# Predictions of a model fitted to DFT for known or invented materials (not simulated directly)

[ML-r2SCAN + spin-orbit coupling] Na3YBi2Se6 (C2/m): conduction-electron spin splitting = 0 meV
[ML-r2SCAN + spin-orbit coupling] Ba3Li6MgV2TeO14 (Pnma): conduction-electron spin splitting = 0 meV
[ML-r2SCAN + spin-orbit coupling] C12H8CdN2O5 (P-1): conduction-electron spin splitting = 0 meV
[ML-r2SCAN + spin-orbit coupling] Ta4CuSnPbO14 (Pnma): conduction-electron spin splitting = 0 meV
[ML-r2SCAN + spin-orbit coupling] H30C10Br6N5O2F15 (P-1): conduction-electron spin splitting = 0 meV
[ML-r2SCAN + spin-orbit coupling] CaYAsS (P4_2/mcm): conduction-electron spin splitting = 0 meV
[ML-r2SCAN + spin-orbit coupling] BaRhFeO4 (Pca2_1): conduction-electron spin splitting = 1 meV
[ML-r2SCAN + spin-orbit coupling] KPt(HF2)F4 (P4/mbm): conduction-electron spin splitting = 0 meV
[ML-r2SCAN + spin-orbit coupling] Cs2ZrO3 (Cmcm): conduction-electron spin splitting = 0 meV
[ML-r2SCAN + spin-orbit coupling] GeO (I4/m): conduction-electron spin splitting = 0 meV
[ML-r2SCAN + spin-orbit coupling] PtS (Cmcm): conduction-electron spin splitting = 0 meV
[ML-r2SCAN + spin-orbit coupling] KAgMg2Cl6 (R3): conduction-electron spin splitting = 0 meV
[ML-r2SCAN + spin-orbit coupling] apatite-type Ca5(PO4)3Br: conduction-electron spin splitting = 0 meV
[ML-r2SCAN + spin-orbit coupling] CsNb(PO4)2 (C2/c): conduction-electron spin splitting = 0 meV
[ML-r2SCAN + spin-orbit coupling] La3Ga5SiO14 (P321): conduction-electron spin splitting = 0 meV
[ML-r2SCAN + spin-orbit coupling] Cs3TlTe2Se6 (P-3): conduction-electron spin splitting = 0 meV